1. LaAcTe$_{3}$ (space group Pnma): ML-HSE06 hybrid DFT volume per atom 36 A^3/atom
2. NaLuAs2O7 (space group P21/c): ML-r2SCAN+U ratio of bulk modulus to shear modulus 1.7
3. Pb$_{2}$W$_{3}$N$_{5}$ (space group P$\bar{6}$m2): ML-r2SCAN meta-GGA E$_{coh}$ 5.7 eV per atom
4. Ca$_{3}$C (space group Immm): ML-r2SCAN+rVV10 negative ratio of transverse to axial strain 0.25
5. Sr$_{2}$VN$_{3}$ (space group C2/c): ML-r2SCAN meta-GGA zero-point energy correction 63 meV/atom
6. Zn$_{2}$VN$_{3}$ (space group C2/c): ML-r2SCAN meta-GGA widest gap in the phonon density of states 51 cm^-1
7. Mo$_{2}$Rh$_{9}$Cu (space group P4/mmm): ML-r2SCAN meta-GGA imaginary part of the interband dielectric function at 1 eV 84
8. Y$_{2}$Br$_{2}$Cl (space group C2/m): ML-r2SCAN+rVV10 E$_{coh}$ 4.5 eV per atom
9. indium(II) sulfide (InS) (space group R3m): ML-r2SCAN+rVV10 electron m* (∥ c) 0.20 m_0
10. Ba$_{16}$TiSn$_{7}$S$_{32}$ (space group P1): ML-HSE06 hybrid DFT predicted minimum direct band gap with spin-orbit coupling 2.9 eV
11. Hf$_{2}$TiSnB (space group P4/mmm): ML-r2SCAN meta-GGA net spin moment 0.00 Bohr magnetons per atom
12. Cu$_{4}$ZnAl$_{3}$ (space group Pmma): ML-r2SCAN meta-GGA unscreened Drude ħω_p 6.5 eV
13. TiCo$_{4}$Si$_{5}$ (space group P4/mmm): ML-r2SCAN meta-GGA DOS at E$_{F}$ 0.34 per eV per atom
14. Ag$_{10}$Sn$_{5}$Bi$_{5}$Te$_{12}$S$_{8}$ (space group Fmm2): ML-r2SCAN+rVV10 predicted band gap including spin-orbit coupling 0.0 eV
15. Mg$_{2}$IrO$_{4}$ (space group I4$_{1}$/acd): ML-r2SCAN meta-GGA specific isochoric heat capacity c$_{v}$ at T = 298 K 0.43 kJ/(kg K)
16. V3O2Se4 (space group C2/m): ML-r2SCAN+rVV10 A$_{U}$ 4
17. Na2CrF7 (space group C2/c): ML-r2SCAN+U S-wave velocity V$_{S}$ 2.1 km s⁻¹
18. Tl$_{4}$Al$_{2}$S$_{5}$ (space group P$\bar{1}$): ML-r2SCAN+rVV10 ratio of bulk modulus to shear modulus 2.5
19. LiGa$_{4}$CuSe$_{6}$ (space group R$\bar{3}$m): ML-HSE06+D3 net spin moment 0.00 Bohr magnetons per atom
20. Mn$_{3}$Sn$_{2}$Si (space group P$\bar{3}$m1): ML-r2SCAN meta-GGA imaginary part of the interband dielectric function at 3 eV 13
21. glassy Ta$_{2}$O$_{5}$-SiO$_{2}$-SrO (27 mol% SiO$_{2}$ and 14.3 mol% SrO, balance Ta$_{2}$O$_{5}$): ML-r2SCAN+rVV10 (remark: a learned potential made the glass) avg. bond length 1.99 Å
22. CaMnTeO6 (space group P312): ML-r2SCAN+U electron m* (∥ c) 11 m_0
23. RbCrZnI6 (space group P312): ML-r2SCAN+U+rVV10 energy separation to the next conduction band of the same spin 0.0 eV
24. boron nitride (BN) (space group F$\bar{4}$3m), O substituting for N, defect formation energy minimized over growth conditions: ML-r2SCAN with HSE06 band edges (remark: further charges may be stable) E$_{f}$(q = -1, E$_{F}$ = E$_{VBM}$) 10.1 eV